Surrogate-model predictions

| Formula | Method | Remark | Work of separation [J/m^2] |
|---|---|---|---|
| chalcopyrite magnesium germanium phosphide (001)/pyrite-type platinum diarsenide (110) stack | surrogate r2SCAN+rVV10 | - | 1.7 |
| tetragonal copper dialuminide (101)/rhombohedral PdCoO2 (01-15) stack | surrogate r2SCAN+rVV10 | - | 3.5 |
| P21/c HfO2(10-1) on R-3m SrCN2(11-20) | surrogate r2SCAN+rVV10 | - | 1.5 |
| Cmcm CrB(010) on I-42d MgGeP2(001) | surrogate r2SCAN+rVV10 | this method failed a lab check: work of separation | 3.4 |
| fcc lead (111)/tetragonal yttrium disilicide (101) stack | surrogate r2SCAN+rVV10 | - | 1.3 |
| Pnma HfSi(110) on P63/mmc Ru(0001) | surrogate r2SCAN+rVV10 | - | 4.1 |
| cubic trivanadium silicide (100)/cubic antiperovskite Ca3PN (100) stack | surrogate r2SCAN+rVV10 | this method failed a lab check: work of separation | 2.3 |
| cubic HoTl (111)/cubic YZn (111) stack | surrogate r2SCAN+rVV10 | - | 2.6 |
| tetragonal zirconia (101)/α-CdP2 (100) stack | surrogate r2SCAN+rVV10 | - | 0.6 |
| tetragonal Zr5Te4 (110)/PbFCl-type barium hydride chloride (001) stack | surrogate r2SCAN+rVV10 | this method failed a lab check: work of separation | 0.3 |
| rhombohedral zinc metagermanate (0001)/hexagonal cadmium selenide (0001)B stack | surrogate r2SCAN+rVV10 | - | 0.8 |
| tetragonal yttrium tetraboride (001)/orthorhombic iridium monosilicide (011) stack | surrogate r2SCAN+rVV10 | - | 3 |